Machine-learning estimates, not calculations

When substitutional P on the O sublattice diffusing with a O vacancy carrying total charge +1 in SiO2 (P3221) (α-quartz) is calculated with ML-HSE06, the migration enthalpy is 4.13 eV.
When interstitially diffusing Ni, q = +3 in wurtzite GaN is calculated with estimated r2SCAN, the migration barrier is 1.35 eV.
We ran ML-estimated HSE06 on Pt migration by the interstitial mechanism in BeO (P63mc) (wurtzite, charge +1) and found that its migration barrier is 1.22 eV.
When the +2 state of interstitially diffusing Sn in bixbyite Sc2O3 is calculated with ML-estimated r2SCAN, the hopping barrier for long-range diffusion is 1.67 eV.
We ran ML-r2SCAN on interstitial I diffusion in ZrO2 (P42/nmc) (tetragonal, charge -1) and found that its diffusion barrier is 1.1 eV.
When interstitial N diffusion in Co (P63/mmc) (hcp) is calculated with surrogate r2SCAN, the hopping barrier for long-range diffusion is 1.11 eV.
When the C_Si–V_Si complex in NiSi (orthorhombic) is calculated with surrogate r2SCAN, the long-range migration barrier is 1.23 eV.
We ran ML-r2SCAN on interstitial Co diffusion in GeO2 (P42/mnm) (rutile, charge +1) and found that its migration enthalpy is 0.51 eV.